Surrogate-model predictions for materials that may not exist (not calculations):

tetragonal LaOCl(001)/tetragonal Rb₂HgO₂(001) interface | ML-r2SCAN+rVV10 with HSE06 band edges | valence band offset Ev(LaOCl) − Ev(Rb₂HgO₂): -3.9 eV